# Predictions of a model fitted to DFT for known or invented materials (not calculations)

[ML-r2SCAN+rVV10] CaCd2Sb2 (P-3m1) (remark: without LO-TO splitting): highest-frequency Γ mode without LO–TO splitting = 170 cm-1
[ML-r²SCAN] TaCo4Pd7 (P-1): formation energy from the elements = -0.10 eV per atom
[ML-r2SCAN+rVV10] TlTb2AuTe4 (R-3m), (0001)-oriented surface (remark: 4f levels left out): ionization potential (IP) = 4.37 eV
[ML-HSE] Sr2Tl2O5 (C2/m): high-frequency dielectric constant ε∞ = 4.60
[ML-r2SCAN with HSE06 band edges] InAlAs2(001)–YPt3 interface (remark: this method failed a lab check): n-type SBH = 0.52 eV
[ML-r²SCAN] ScVCoRh (F-43m): formation energy from the elements = -0.39 eV per atom
[ML-r²SCAN] CaPdO3 (P63/mmc): predicted band-gap energy = 1.27 eV
[ML-r2SCAN+rVV10] cubic CaF2(110) on top of cubic InP(100) (remark: this method failed a lab check): work of interfacial separation = 0.56 J m-2
[ML-r2SCAN+rVV10, quasi-harmonic to first order] Y4SnSe4 (C2/m): αV/3 at 300 K (r2SCAN) = 11.0 ×10⁻⁶ K⁻¹
[ML-r2SCAN+rVV10 with HSE06 band edges] Ba6As3IBr2 (C2/m), I on As's site (remark: further charges may be stable): transition level ε(+/0) measured from the VBM = 1.78 eV
[ML-r²SCAN] Pa14V4Ni4O47 (I4/mcm): predicted band-gap energy = 0.27 eV
[ML-r2SCAN on a learned potential's paths] Mg3C (P-4m2), Mg diffusion via vacancies, path: the easiest: activation energy for migration = 0.44 eV